Learned estimates of DFT results:

ML-r2SCAN+rVV10 with HSE06 band edges predicts that Ag on Se's site in Sr2Ge2Se5 (space group P21/c) (remark: further charges may be stable) has a (+/0) thermodynamic transition level above the valence band edge of 1.36 eV.

ML-r2SCANh predicts that Y2Zr2O5S2 (space group #139) has an ε_∞ of 4.71.

ML-HSE06 + SOC gives the In0.5Ga0.5As0.9375Sb0.0625/In0.5625Ga0.4375As heterojunction, strained to Cd0.9375Mg0.0625S (110) (remark: this method failed a lab check) a valence band step from In0.5625Ga0.4375As to In0.5Ga0.5As0.9375Sb0.0625 of 0.08 eV.

ML-rev-vdW-DF2 gives Y2CrN4 (space group #11) a predicted E_gap of 1.16 eV.

ML-r2SCAN+U predicts that MnNiAg2F6 (space group #148) (absolute temperature 300 K) has a monoisotopic lattice thermal conductivity of 1.35 W/(m K).

ML-r2SCAN+rVV10 gives KNaSc2Cl8 (space group #10) a bulk modulus B_0 of 18.2 GPa.

ML-r2SCAN+rVV10 gives amorphous Fe89Ti11 oxide (remark: a learned potential made the glass) a material density of 5.02 g/cm^3.

ML-r2SCAN+rVV10 gives amorphous 57TiO2-26SnO2-17HfO2 (mol%) (remark: a learned potential made the glass) a modulus of elasticity in tension of 128 GPa.

ML-DFT-r2SCAN gives the (100) surface of Li4Ba2Cu6La4S13 (space group I-42m) an ionization energy of 4.25 eV.

ML-r2SCAN and r2SCAN+rVV10 predicts that CuScSe2 (space group R3m) has a total (electronic + ionic) dielectric constant of 18.0.

ML-DFT-HSE06 gives the (010) surface of TiSi2Au3S6 (space group Pna21) (from the bulk band edges) an ionization energy of 6.02 eV.

ML-r2SCAN with hybrid band edges predicts that an a-Ti0.7Al0.3O2 gate dielectric on In2AsP (remark: a learned potential made the glass; this method failed a lab check) has a conduction-band offset ΔE_c (Ti0.7Al0.3O2 relative to In2AsP) of 1.84 eV.

an ML model of a dielectric-dependent hybrid + SOC predicts that the β-Ga2O3/β-Al0.25Ga1.75O3 heterojunction, strained to β-Al1.5In0.25Ga0.25O3 (010) (remark: this method failed a lab check) has a conduction band step from β-Ga2O3 to β-Al0.25Ga1.75O3 of 0.25 eV.

ML-r2SCAN+rVV10 gives K6BaNa3SiP5 (space group P21) a formation energy from the elements of -0.62 eV atom⁻¹.

ML-DFT-r2SCAN gives the Dy3Rh7Ge2(0001) surface (space group #166) a surface energy σ of 1.75 J/m^2.

ML-DFT-r2SCAN predicts that amorphous 50TiO2-29SrO-21SiO2 (mol%) (remark: a learned potential made the glass) has a predicted gap with tail states of 3.28 eV.

an ML model of the study of adsorption in HSE06 (starting from r2SCAN's structures) gives the Sr2LaFe2GaO8(001) surface (space group #6) an E_ads of OH (HSE06) of 0.42 eV.

ML-DFT-r2SCAN gives the CsYSc2Se4(0001) surface (space group #166) an E_vac − E_F of 1.99 eV.

ML-DFT-r2SCAN gives Li6Mg4Ta2CrO13 (space group #14) an ε_∞ (r2SCAN) of 4.00.

ML-DFT-PBEsol predicts that the (10-11) surface of Sb3B4 (space group P63/mmc) has a surface energy σ of 0.81 J/m^2.

ML-DFT-HSE06 gives a F dopant on a S site (FS) in AgZn2GaS4 (space group #121) (remark: further charges may be stable) a (+/0) thermodynamic transition level above the valence band edge of 2.16 eV.

ML-DFT-r2SCAN predicts that the (113) surface of Pt6AlGa (space group P4/mmm) has an E_vac − E_F of 5.03 eV.

ML-DFT-r2SCAN gives the Y6As3PSe2(10-1) surface (space group #12) an E_vac − E_F of 2.98 eV.

ML-DFT-r2SCAN gives Ba5P10Pt5S16O24 (space group #31) an ε_∞ of 3.95.

ML-r2SCAN and r2SCAN+rVV10 gives Ag3InAl2Te6 (space group I-4) an ε_∞ of 8.3.

ML-DFT-r2SCAN predicts that Fe68Zr18Si14 amorphous alloy (remark: a learned potential made the glass) has a per-atom formation energy of -0.10 eV atom⁻¹.

ML-RPBE gives the Ni3MnTe8(01-12) surface (space group #166) a RPBE adsorption energy of OH of 0.75 eV.

ML-DFT-r2SCAN predicts that CsGdS2 (space group R-3m) has a m_e* of 0.53 m0.

ML-r2SCAN with HSE06 band edges predicts that Ti5Sn3 on GaAs(110) (remark: this method failed a lab check) has a Schottky barrier height for electrons of 0.51 eV.

ML-DFT-r2SCAN predicts that amorphous 34.6Al2O3-52.9HfO2-12.5Ga2O3 (mol%) (remark: a learned potential made the glass) has a static k value of 12.8.

ML-r2SCAN+rVV10 with HSE06 band edges predicts that I-42d ZnSnAs2(101) on F-43m SiC(110), fit 3 has a valence band step from SiC to ZnSnAs2 of 1.47 eV.

ML-DFT-HSE06 gives CsCuGeSe3 (space group #70) a formation energy from the elements of -0.67 eV atom⁻¹.